Estimated by a model fitted to DFT

cubic rubidium auride oxide (100) with a tetragonal copper tungsten sulfide (001) overlayer
functional: ML-estimated r2SCAN+rVV10
separation work: 0.44 J/m²

Pa-3 PdAs2(100) on P21/m Ir4Si5(001)
functional: ML-estimated r2SCAN+rVV10
separation work: 2.1 J/m²

rock-salt cadmium oxide (100) with a tetragonal ditungsten boride (101) overlayer
functional: ML-estimated r2SCAN+rVV10
remark: this method failed a lab check: work of separation
separation work: 2.38 J/m²

R3m NiS(10-11) on Fm-3m Ag(111)
functional: ML-estimated r2SCAN+rVV10
separation work: 1.29 J/m²

Cmcm Y3Ge4(001) on P-6m2 WC(11-20)
functional: ML-estimated r2SCAN+rVV10
separation work: 2.99 J/m²

rhombohedral copper indium oxide (01-12) with a tetragonal praseodymium oxytelluride (101) overlayer
functional: ML-estimated r2SCAN+rVV10
separation work: 0.98 J/m²

Fm-3m LiBr(100) on I4/m XeIF7(001)
functional: ML-estimated r2SCAN+rVV10
separation work: 0.16 J/m²

cubic aluminum arsenide (110) with an orthorhombic cesium lead bromide (010) overlayer
functional: ML-estimated r2SCAN+rVV10
separation work: 0.55 J/m²